Formula & Functional & Remark & Result \\
\hline
InAs/Cd$_{0.625}$Mg$_{0.375}$S$_{0.6875}$Se$_{0.125}$Te$_{0.1875}$ heterojunction, coherently strained to (110)-oriented InP & ML-HSE06 + spin-orbit coupling & this method failed a lab check & conduction-band edge of Cd$_{0.625}$Mg$_{0.375}$S$_{0.6875}$Se$_{0.125}$Te$_{0.1875}$ above that of InAs 0.52 eV \\
Si0.09375Ge0.90625/GaAs0.875P0.125 on In0.25Ga0.75P(001) & ML-HSE06 + spin-orbit coupling & this method failed a lab check & conduction-band edge of GaAs$_{0.875}$P$_{0.125}$ above that of Si$_{0.09375}$Ge$_{0.90625}$ 0.09 eV \\
In0.875Al0.125P/In0.0625Al0.9375As on InP(001) & ML-HSE06 + spin-orbit coupling & this method failed a lab check & conduction-band edge of In$_{0.0625}$Al$_{0.9375}$As above that of In$_{0.875}$Al$_{0.125}$P 0.22 eV \\
In0.3125Ga0.6875As/In0.0625Ga0.9375As0.0625P0.9375 on AlP(001) & ML-HSE06 + spin-orbit coupling & this method failed a lab check & conduction-band edge of In$_{0.0625}$Ga$_{0.9375}$As$_{0.0625}$P$_{0.9375}$ above that of In$_{0.3125}$Ga$_{0.6875}$As 0.42 eV \\
GaSb/Zn0.1875Cd0.8125S0.6875Se0.3125 on ZnTe(001) & ML-HSE06 + spin-orbit coupling & this method failed a lab check & conduction-band edge of Zn$_{0.1875}$Cd$_{0.8125}$S$_{0.6875}$Se$_{0.3125}$ above that of GaSb -0.56 eV \\
Ge$_{0.90625}$Si$_{0.09375}$/GaAs heterojunction, coherently strained to (001)-oriented GaAs & ML-HSE06 + spin-orbit coupling & this method failed a lab check & conduction-band edge of GaAs above that of Si$_{0.09375}$Ge$_{0.90625}$ -0.01 eV \\
Sn$_{0.09375}$Ge$_{0.90625}$/Ge$_{0.53125}$Si$_{0.46875}$ heterojunction, coherently strained to (110)-oriented Si$_{0.78125}$Ge$_{0.21875}$ & ML-HSE06 + spin-orbit coupling & this method failed a lab check & conduction-band edge of Si$_{0.46875}$Ge$_{0.53125}$ above that of Ge$_{0.90625}$Sn$_{0.09375}$ 0.15 eV \\
InP/MgTe$_{0.0625}$Se$_{0.9375}$ heterojunction, coherently strained to (001)-oriented InP & ML-HSE06 + spin-orbit coupling & this method failed a lab check & conduction-band edge of MgSe$_{0.9375}$Te$_{0.0625}$ above that of InP 0.78 eV \\
Al$_{0.625}$In$_{0.375}$As/In$_{0.125}$Al$_{0.875}$As$_{0.625}$Sb$_{0.375}$ heterojunction, coherently strained to (001)-oriented InP & ML-HSE06 + spin-orbit coupling & this method failed a lab check & conduction-band edge of In$_{0.125}$Al$_{0.875}$As$_{0.625}$Sb$_{0.375}$ above that of In$_{0.375}$Al$_{0.625}$As 0.24 eV \\
Ga$_{0.6875}$Al$_{0.3125}$Sb/In$_{0.0625}$Al$_{0.5}$Ga$_{0.4375}$Sb heterojunction, coherently strained to (001)-oriented GaSb & ML-HSE06 + spin-orbit coupling & this method failed a lab check & conduction-band edge of In$_{0.0625}$Al$_{0.5}$Ga$_{0.4375}$Sb above that of Al$_{0.3125}$Ga$_{0.6875}$Sb 0.14 eV \\
In$_{0.75}$Ga$_{0.25}$As$_{0.8125}$Sb$_{0.1875}$/AlSb heterojunction, coherently strained to (001)-oriented In$_{0.125}$Al$_{0.875}$Sb & ML-HSE06 + spin-orbit coupling & this method failed a lab check & conduction-band edge of AlSb above that of In$_{0.75}$Ga$_{0.25}$As$_{0.8125}$Sb$_{0.1875}$ 1.42 eV \\
AlN/Ga$_{0.875}$In$_{0.125}$N heterojunction, coherently strained to (0001)-oriented GaN & ML-HSE06 + spin-orbit coupling & this method failed a lab check & conduction-band edge of In$_{0.125}$Ga$_{0.875}$N above that of AlN -1.58 eV \\
Al$_{0.6875}$Ga$_{0.3125}$As$_{0.5}$P$_{0.5}$/Zn$_{0.6875}$Hg$_{0.3125}$Se heterojunction, coherently strained to (001)-oriented InP & ML-HSE06 + spin-orbit coupling & this method failed a lab check & conduction-band edge of Hg$_{0.3125}$Zn$_{0.6875}$Se above that of Al$_{0.6875}$Ga$_{0.3125}$As$_{0.5}$P$_{0.5}$ -0.58 eV \\
In0.25Al0.25Ga0.5P/GaAs on GaP(001) & ML-HSE06 + spin-orbit coupling & this method failed a lab check & conduction-band edge of GaAs above that of In$_{0.25}$Al$_{0.25}$Ga$_{0.5}$P 0.12 eV \\
GaAs0.625Sb0.375/In0.5625Ga0.4375As0.9375Sb0.0625 on InP(110) & ML-HSE06 + spin-orbit coupling & this method failed a lab check & conduction-band edge of In$_{0.5625}$Ga$_{0.4375}$As$_{0.9375}$Sb$_{0.0625}$ above that of GaAs$_{0.625}$Sb$_{0.375}$ -0.31 eV \\
In0.1875Al0.0625Ga0.75As0.4375P0.5625/Zn0.25Mg0.75S on InP(001) & ML-HSE06 + spin-orbit coupling & this method failed a lab check & conduction-band edge of Zn$_{0.25}$Mg$_{0.75}$S above that of In$_{0.1875}$Al$_{0.0625}$Ga$_{0.75}$As$_{0.4375}$P$_{0.5625}$ 0.54 eV \\
Al$_{0.5}$In$_{0.5}$As/In$_{0.5625}$Al$_{0.4375}$As$_{0.4375}$Sb$_{0.5625}$ heterojunction, coherently strained to (110)-oriented CdS$_{0.125}$Se$_{0.875}$ & ML-HSE06 + spin-orbit coupling & this method failed a lab check & conduction-band edge of In$_{0.5625}$Al$_{0.4375}$As$_{0.4375}$Sb$_{0.5625}$ above that of In$_{0.5}$Al$_{0.5}$As 0.44 eV \\
In$_{0.3125}$Ga$_{0.6875}$As$_{0.75}$Sb$_{0.25}$/In$_{0.875}$Ga$_{0.125}$As$_{0.125}$P$_{0.875}$ heterojunction, coherently strained to (110)-oriented InP & ML-HSE06 + spin-orbit coupling & this method failed a lab check & conduction-band edge of In$_{0.875}$Ga$_{0.125}$As$_{0.125}$P$_{0.875}$ above that of In$_{0.3125}$Ga$_{0.6875}$As$_{0.75}$Sb$_{0.25}$ 0.09 eV \\
Si$_{0.4375}$Ge$_{0.4375}$Sn$_{0.125}$/Si heterojunction, coherently strained to (110)-oriented GaP & ML-HSE06 + spin-orbit coupling & this method failed a lab check & conduction-band edge of Si above that of Si$_{0.4375}$Ge$_{0.4375}$Sn$_{0.125}$ 0.23 eV \\
Ge$_{0.875}$Si$_{0.125}$/Ge$_{0.4375}$Si$_{0.5625}$ heterojunction, coherently strained to (001)-oriented GaAs$_{0.5625}$Sb$_{0.4375}$ & ML-HSE06 + spin-orbit coupling & this method failed a lab check & conduction-band edge of Si$_{0.5625}$Ge$_{0.4375}$ above that of Si$_{0.125}$Ge$_{0.875}$ -0.26 eV \\
In$_{0.6875}$Al$_{0.3125}$As$_{0.75}$Sb$_{0.25}$/Zn$_{0.5}$Hg$_{0.5}$Se heterojunction, coherently strained to (001)-oriented InAs$_{0.875}$P$_{0.125}$ & ML-HSE06 + spin-orbit coupling & this method failed a lab check & conduction-band edge of Hg$_{0.5}$Zn$_{0.5}$Se above that of In$_{0.6875}$Al$_{0.3125}$As$_{0.75}$Sb$_{0.25}$ -0.52 eV \\
In0.6875Al0.25Ga0.0625P/In0.75Ga0.25As0.5P0.5 on InP(001) & ML-HSE06 + spin-orbit coupling & this method failed a lab check & conduction-band edge of In$_{0.75}$Ga$_{0.25}$As$_{0.5}$P$_{0.5}$ above that of In$_{0.6875}$Al$_{0.25}$Ga$_{0.0625}$P -0.51 eV \\
In0.9375Al0.0625As0.875Sb0.125/In0.875Ga0.125As0.3125P0.6875 on InP(001) & ML-HSE06 + spin-orbit coupling & this method failed a lab check & conduction-band edge of In$_{0.875}$Ga$_{0.125}$As$_{0.3125}$P$_{0.6875}$ above that of In$_{0.9375}$Al$_{0.0625}$As$_{0.875}$Sb$_{0.125}$ 0.24 eV \\
Ga$_{0.625}$Al$_{0.375}$As/GaP heterojunction, coherently strained to (001)-oriented GaAs & ML-HSE06 + spin-orbit coupling & this method failed a lab check & conduction-band edge of GaP above that of Al$_{0.375}$Ga$_{0.625}$As -0.29 eV \\